All results below come from a machine-learned surrogate that estimates what the named method would give; none is a calculation or measurement. Some random noise has been added.

The surrogate HSE06 value of the binding energy (cost of moving the two defects far apart, all species neutral) for Cd on a host lattice site next to substitutional Ca on the Ge site in Ge is 1.61 eV.
The relaxed work of separation (impurity left on the energetically preferred surface) obtained with surrogate r2SCAN+rVV10 for La2SiO5(-101) (X1 oxyorthosilicate structure) covered first with 12.4 Cl atoms per square nanometre and then with CuPd(110) (remark: this method failed a lab check: a work of adhesion's change between two substrates) is 1.14 J/m².
The surrogate HSE06 value of the pair binding energy (neutral charge states, negative if unbound) for the first-neighbour pair formed by substitutional Ga on the Si site and an extra F atom between lattice sites in SiGe, ordered as zinc blende (the real alloy is random) is 0.9 eV.
For a system consisting of Bi at a site normally held by Si at the interface that SiGe(001) forms with amorphous Al0.9Mg0.1O1.45 (remark: an idealized interface; a learned potential made the glass), the surrogate r2SCAN segregation energy (minimum dopant energy over interface sites minus its energy within the semiconductor) is about -0.6 eV.
Checked the surrogate HSE06 pair dissociation energy (energy needed to split the neutral pair into isolated neutral defects) for Mn on the Mo sublattice immediately neighbouring the As-on-S substitution in MoS2 (P63/mmc) and got 0.6 eV.
Going by surrogate HSE06, the pair stabilization energy (energy saved by combining two neutral defects into a neutral complex) for the Pd interstitial and an interstitial B atom on neighbouring sites in zinc-blende ZnSe should be about 2.0 eV.
For Sn(100)/B-ended aluminium diboride-type ZrB2(0001) with 6.2 B atoms per square nanometre between film and substrate (remark: this method has passed no lab check, and failed one on pairs that react), surrogate r2SCAN+rVV10 gives the relaxed film-substrate work of separation as 1.4 J/m2.
In the surrogate HSE06 description of the nearest-neighbour configuration of one Hf atom in an interstitial position and the Sb-on-N substitution in BN (P63/mmc) (remark: all defects neutral), the defect-defect binding energy is 1.13 eV.
For reference, the surrogate HSE06 pair binding energy (energy of the isolated neutral defects minus that of the neutral pair) for substitutional Ta on the Ge site in the first coordination shell of the H_i defect in SiGe, ordered as zinc blende (the real alloy is random) is 1.4 eV.
What does surrogate HSE06 give for the binding energy (energy released when two neutral defects form a neutral pair) of the first-neighbour pair formed by Mo occupying one Ge site and Sr at a site normally held by Ge in Ge (Fd-3m)? 1.9 eV.
With the surrogate HSE06 functional, the neutral complex binding energy for an extra Cr atom between lattice sites as a nearest neighbour of an extra W atom between lattice sites in zinc-blende ZnS works out to 2.8 eV.
As for the vacancy-centred Bi2V cluster in silicon after capturing the Ta interstitial (remark: all defects neutral), the binding energy of the added interstitial with surrogate HSE06 comes out at 2.08 eV.
The pair binding energy (neutral charge states, negative if unbound) that surrogate HSE06 assigns to Cu on the Si sublattice and substitutional P on the Si site on neighbouring sites in SiGe, ordered as zinc blende (the real alloy is random) is 1.4 eV.
According to surrogate HSE06, the pair binding energy (neutral charge states, negative if unbound) for a vacant O site immediately neighbouring an interstitial Nb atom in Y2O3 (Ia-3) equals about 1.94 eV.
Checked the surrogate HSE06 binding energy (drop in energy from two distant neutral defects to one neutral pair) for the first-neighbour pair formed by an interstitial H atom and the Cd_Si substitutional defect in Si (Fd-3m) and got about 1.7 eV.
